Surrogate-model predictions

We ran estimated HSE06 hybrid DFT on W on Ti's site next to interstitial Na in anatase TiO2 in I41/amd and found that its pair binding energy (neutral pair from neutral constituents, positive = bound) is 0.03 eV.

We ran ML-HSE06 hybrid DFT on the Sc_Hf-N_O associate in polar orthorhombic hafnium(IV) oxide in Pca2_1 (remark: shallow levels aren't counted) and found that its E(0/−1) - E_VBM is 2.19 eV.

When the Ga_Hf-Ag_Zr associate in hafnium zirconate (HfZrO4) in Pc (compositionally ordered alloy) is calculated with ML-estimated HSE06 hybrid DFT (remark: shallow levels aren't counted), the E(−1/−2) - E_VBM is 1.21 eV.

We ran ML-estimated HSE06 hybrid DFT on the Vac_In-Vac_Ga associate in indium gallium zinc oxide (InGaZnO4) in P2/m (compositionally ordered alloy) and found that its pair binding energy (Vac_Ga^{×} + Vac_In′′′ ⇌ (Vac_Ga-Vac_In)′′′, positive = bound) is 0.59 eV.

We ran ML-predicted HSE06 hybrid DFT on Si on Y's site next to Ta on Y's site in cubic Y2O3 in Ia-3 and found that its pair binding energy (Si_Y′ + Ta_Y′ ⇌ (Si_Y-Ta_Y)′′, positive = bound) is 0.97 eV.

When Li on Ga's site next to S on As's site in zinc-blende GaAs in F-43m is calculated with estimated HSE06 hybrid DFT (remark: shallow levels aren't counted), the E_CBM - E(0/−1) is 1.31 eV.

We ran ML-estimated HSE06 hybrid DFT on Ni migration by the interstitial mechanism in SiC in P63mc (4H, charge +2) and found that its migration barrier is 2.32 eV.

When the K_i-Ga_Si associate in diamond cubic elemental silicon is calculated with ML-predicted HSE06 hybrid DFT, the pair binding energy (p-type limit, E_F = E_v, positive = bound) is 0.6 eV.